At the ML-r²SCAN+rVV10 level, the Ir (100)/1L-BiOCl contact shows a unrelaxed work of separation of 0.7 J/m². According to ML-r²SCAN+rVV10, the Ga (010)/1L-PdS<sub>2</sub> contact has a unrelaxed work of separation of 1.3 J/m². At the ML-r²SCAN+rVV10 level, the Au (100)/1L-PtSe<sub>2</sub> contact shows a unrelaxed work of separation of 0.9 J/m². At the ML-r²SCAN+rVV10 level, the Rh (111)/1L-SnSe<sub>2</sub> contact shows a unrelaxed work of separation of 3.3 J/m². According to ML-r²SCAN+rVV10, monolayer TiS3 on Mo(111) has a unrelaxed work of separation of 5.4 J/m². According to ML-r²SCAN+rVV10, the Zn (0001)/1L-PtS<sub>2</sub> contact has a unrelaxed work of separation of 0.6 J/m². According to ML-r²SCAN+rVV10, monolayer α-In2Se3 (tetrahedral In down) on Ti3C2Cl2 has a unrelaxed work of separation of 0.2 J/m². According to ML-r²SCAN+rVV10, monolayer ZrS3 on VTe2 has a unrelaxed work of separation of 0.3 J/m².